NbO(AsO4) (P4/n) / ML-r2SCAN meta-GGA (remark: without LO-TO splitting) / highest phonon wavenumber at q = 0 (without LO–TO splitting): 989 1/cm
titanium iridium gold carbide (Ti₃Ir₂Au₂C₂) (#164) / ML-r2SCAN meta-GGA / shear modulus G: 84 GPa
Li₂O(111) covered by Pb(001) / ML-r²SCAN+rVV10 with HSE06 band edges / electron Schottky barrier: 5.10 eV
amorphous Ge17Se23Si9Te51 / ML-r²SCAN+D3 (remark: a learned potential made the glass) / estimated band gap Eg excluding band-tail states: 1.15 eV
β-Ga₁.₅Al₀.₅O₃/β-In₀.₅Al₀.₅GaO₃ interface, pseudomorphic on β-Al₀.₇₅Ga₁.₂₅O₃(−201) / an ML model of a dielectric-dependent hybrid + spin-orbit coupling (remark: this method failed a lab check) / ΔEc (β-Al₀.₅In₀.₅GaO₃ relative to β-Al₀.₅Ga₁.₅O₃): -0.34 eV
calcium magnesium zinc oxide (Ca₁₂Mg₉Zn₂O₂₃) (#166) / ML-r²SCAN+rVV10 / bulk modulus K: 139 GPa
AgTaO₃/KSb₀.₅Ta₀.₅O₃ interface, pseudomorphic on SrTiO₃(001) / an ML model of a dielectric-dependent hybrid + spin-orbit coupling (remark: this method failed a lab check) / ΔEc (KTa₀.₅Sb₀.₅O₃ relative to AgTaO₃): 1.01 eV
NbIr/ZnTe(110) contact / ML-r²SCAN with HSE06 band edges (remark: this method failed a lab check) / electron Schottky barrier: 1.00 eV
bcc calcium, Ti at infinite dilution / ML-r2SCAN meta-GGA / solution energy relative to the elemental solute: 1.17 eV
C10H8F3NO (P-1) / ML-r²SCAN+rVV10 / bulk modulus K: 13.3 GPa
β-AlGa₀.₇₅In₀.₂₅O₃/β-In₀.₅Al₁.₅O₃ interface, pseudomorphic on β-Ga₂O₃(010) / an ML model of a dielectric-dependent hybrid + spin-orbit coupling (remark: this method failed a lab check) / ΔEc (β-Al₁.₅In₀.₅O₃ relative to β-AlIn₀.₂₅Ga₀.₇₅O₃): 0.19 eV
calcium tin vanadium oxide (CaSnV₂O₈) (#15) / ML-r2SCAN meta-GGA / electron effective mass m*: 3.3 m0